Learned estimates of DFT results (not first-principles results):

MnCdTe2 (R3m); ML-r2SCAN+rVV10; direction-averaged coefficient of linear thermal expansion (CLTE) at 300 K 4.2 10⁻⁶/K
TeNd2O5 (C2/m); ML-r2SCAN, quasi-harmonic to first order; αV/3 at 300 K (r2SCAN) 8.7 10⁻⁶/K
ZrTc3Ni8Ge5 (Fm-3m); ML-r2SCAN, quasi-harmonic to first order; αV/3 at 300 K (r2SCAN) 11.5 10⁻⁶/K
HgBe3Te4 (P-43m); ML-r2SCAN; direction-averaged coefficient of linear thermal expansion (CLTE) at 300 K 8.9 10⁻⁶/K
Ba2YSc3O8 (P-1); ML-r2SCAN+U; direction-averaged coefficient of linear thermal expansion (CLTE) at 300 K 9.4 10⁻⁶/K
Li4ZnP2 (Cc); ML-r2SCAN+rVV10, quasi-harmonic to first order; αV/3 at 300 K (r2SCAN) 23.8 10⁻⁶/K
AgGa3P2Se2 (P-4m2); ML-r2SCAN+rVV10, quasi-harmonic to first order; αV/3 at 300 K (r2SCAN) 5.4 10⁻⁶/K
Hf5Ti3Nb5Au5Br2 (C2); ML-r2SCAN, quasi-harmonic to first order; αV/3 at 300 K (r2SCAN) 9.0 10⁻⁶/K